- Al3AgNa2Si3O12 (No. 9): ML-r²SCAN isotopically pure average lattice thermal conductivity at room temperature (r2SCAN, BTE) 1.7 W m⁻¹ K⁻¹
- Sc2W3O12 (scandium tungstate) (No. 60), interstitial hydrogen: ML-DD-RSH-CAM (remark: further charges may be stable) transition level ε(0/-1) measured from the VBM 6.8 eV